Properties predicted by machine learning (not first-principles results)

Formula, Space group, Case, Method, Surface energy σ [J/m2]
triclinic BaCa(O₂)₂, #2, (001) facet, ML-r2SCAN meta-GGA, 0.38
ClF5, Cmc21, (110) surface, ML-r2SCAN+rVV10, 0.08
Nb6BiSb, Fmmm, (511) surface, ML-r2SCAN meta-GGA, 1.62
Y4Cu4GeS4O7, I41/amd, (001) surface, ML-r2SCAN meta-GGA, 0.87
LuAl31Sb16P16, C2, (11-1) surface, ML-r2SCAN meta-GGA, 0.78
GeSi7, I213, (110) surface, ML-r2SCAN meta-GGA, 1.54
rhombohedral HgZnSeTe, #160, (011̄5) facet, ML-r2SCAN+rVV10, 0.43
cubic Sc₂Zn₃Co intermetallic, #212, (211) facet, ML-r2SCAN meta-GGA, 1.60
hexagonal Sc₄BS₃, #194, (101̄3) facet, ML-r2SCAN meta-GGA, 1.18
tetragonal CuAl₂SiTe₆, #82, (100) facet, ML-r2SCAN+rVV10, 0.42
monoclinic barium sulfide BaS₃, #11, (100) facet, ML-r2SCAN+rVV10, 0.42
orthorhombic calcium indium arsenide Ca₃In₂As₄, #58, (101) facet, ML-r2SCAN+rVV10, 0.82